CrNiBi [#189] was studied in ML-r²SCAN, where its colour CIELAB (L*) equals 76.2.
CaAu<sub>2</sub>In [#194] was studied in ML-r²SCAN, where its colour CIELAB (L*) equals 83.7.
Within ML-r²SCAN, Ba<sub>2</sub>Mg<sub>5</sub>Zn<sub>14</sub>Ni [#164] is found to have a colour CIELAB (L*) of 87.5.
Zn<sub>2</sub>Ga<sub>5</sub>Cu<sub>9</sub>Pd<sub>5</sub> [#6] was studied in ML-r²SCAN, where its colour CIELAB (L*) equals 81.2.
Y<sub>2</sub>Pt<sub>2</sub>Sn<sub>3</sub> [#63] was studied in ML-r²SCAN, where its colour CIELAB (L*) equals 76.3.
LaPd<sub>2</sub>Al<sub>2</sub> [#63] was studied in ML-r²SCAN, where its colour CIELAB (L*) equals 78.1.
Tm<sub>2</sub>Mn<sub>2</sub>CoGe<sub>4</sub> [#71] was studied in ML-r²SCAN, where its colour CIELAB (L*) equals 74.3.
Zr<sub>21</sub>In<sub>7</sub>Sn<sub>4</sub>Ru<sub>15</sub> [#123] was studied in ML-r²SCAN, where its colour CIELAB (L*) equals 77.8.
Within ML-r²SCAN, Bi<sub>4</sub>Cu<sub>3</sub>Al [#25] is found to have a colour CIELAB (L*) of 82.6.
SrLaSe<sub>2</sub> [#123] was studied in ML-r²SCAN, where its colour CIELAB (L*) equals 37.2.
Within ML-r²SCAN, SrPt<sub>2</sub>In [#194] is found to have a colour CIELAB (L*) of 77.2.
SrCo<sub>6</sub> [#63] was studied in ML-r²SCAN, where its colour CIELAB (L*) equals 81.3.